Rough figures, taken from calculations and perturbed at random

At the approximate HSE06 hybrid DFT level, a Cl atom occupying a C lattice site neighboring a Mg atom occupying a Si lattice site (Cl<sub>C</sub>–Mg<sub>Si</sub>) in 4H-carborundum (P6<sub>3</sub>mc, hexagonal) shows a pairing energy for Cl<sub>C</sub><sup>3+</sup> + Mg<sub>Si</sub><sup>2-</sup> ⇌ (Cl<sub>C</sub>-Mg<sub>Si</sub>)<sup>+</sup> (positive = bound) of 3.46 eV. At the approximate HSE06 hybrid DFT level, S on Si's site next to interstitial Ni in diamond cubic Si (Fd-3m) shows a pairing energy for neutral defects (positive = bound) of 1.25 eV. At the approximate HSE06 hybrid DFT level, a Fe atom occupying a Ga lattice site neighboring a N vacancy (Fe<sub>Ga</sub>–V<sub>N</sub>) in GaN (gallium mononitride) shows a pairing energy for Fe<sub>Ga</sub><sup>-</sup> + V<sub>N</sub><sup>0</sup> ⇌ (Fe<sub>Ga</sub>-V<sub>N</sub>)<sup>-</sup> (positive = bound) of 1.06 eV. At the approximate HSE06 hybrid DFT level, a Lu atom occupying a Hf lattice site neighboring a Zr atom occupying a Hf lattice site (Lu<sub>Hf</sub>–Zr<sub>Hf</sub>) in monoclinic hafnium(IV) oxide (P2<sub>1</sub>/c, monoclinic) shows a pairing energy for Lu<sub>Hf</sub><sup>-</sup> + Zr<sub>Hf</sub><sup>0</sup> ⇌ (Lu<sub>Hf</sub>-Zr<sub>Hf</sub>)<sup>-</sup> (positive = bound) of -0.28 eV.